{"formula": "monoclinic C6H6As4S2", "sg": "P21/c", "xc": "ML-r²SCAN+rVV10", "second-order elastic constant C44 [GPa]": 9.7}
{"formula": "OsSiAsP", "sg": "Pnma", "xc": "ML-DFT-r2SCAN", "second-order elastic constant C44 [GPa]": 128.8}
{"formula": "Tb2Pd2I", "sg": "P63/mmc", "xc": "ML-DFT-r2SCAN", "second-order elastic constant C44 [GPa]": 17.8}
{"formula": "Y3Co4Ga2", "sg": "C2/m", "xc": "ML-DFT-r2SCAN", "second-order elastic constant C44 [GPa]": 37.6}
{"formula": "tetragonal HfIr4Zn2Mn", "sg": "P4/mmm", "xc": "ML-DFT-r2SCAN", "second-order elastic constant C44 [GPa]": 134.5}
{"formula": "monoclinic YCo2O4", "sg": "C2", "xc": "ML-r²SCAN+U", "second-order elastic constant C44 [GPa]": 57.3}
{"formula": "rhombohedral Er4ScAl15", "sg": "R-3m", "xc": "ML-DFT-r2SCAN", "second-order elastic constant C44 [GPa]": 71.1}
{"formula": "hexagonal Y13Sc3Nb9Ga6Ni9", "sg": "P6/mmm", "xc": "ML-DFT-r2SCAN", "second-order elastic constant C44 [GPa]": 45.9}
{"formula": "monoclinic Sc4Al2Ni3Ge3", "sg": "C2", "xc": "ML-DFT-r2SCAN", "second-order elastic constant C44 [GPa]": 80.3}
{"formula": "trigonal EuMn2P2", "sg": "P-3m1", "xc": "ML-DFT-r2SCAN", "second-order elastic constant C44 [GPa]": 51.6}
{"formula": "monoclinic Y4Te2SbAs", "sg": "P2/m", "xc": "ML-r²SCAN+rVV10", "second-order elastic constant C44 [GPa]": 60.7}
{"formula": "tetragonal YTi4Ru5", "sg": "P4/mmm", "xc": "ML-DFT-r2SCAN", "second-order elastic constant C44 [GPa]": 69.5}
{"formula": "orthorhombic CoAgMg", "sg": "Cmcm", "xc": "ML-DFT-r2SCAN", "second-order elastic constant C44 [GPa]": 46.4}
{"formula": "ZnIn4CoNi2", "sg": "P-3m1", "xc": "ML-DFT-r2SCAN", "second-order elastic constant C44 [GPa]": 42.0}
{"formula": "cubic ZrRh", "sg": "Pm-3m", "xc": "ML-DFT-r2SCAN", "second-order elastic constant C44 [GPa]": 31.3}
{"formula": "monoclinic C4H7O2Br", "sg": "P21", "xc": "ML-r²SCAN+rVV10", "second-order elastic constant C44 [GPa]": 7.0}